NdGaSb<sub>2</sub> (I-42d, No. 122); ML-r2SCAN; ΔH<sub>f</sub> -0.70 eV per atom